NaZr₆C₂ in Fmm2; ML-r2SCAN; reflectance at 633 nm: 50.1 %
Pt₁₂Ga₃Ge in P4/mmm; ML-r2SCAN; reflectance at 633 nm: 61.9 %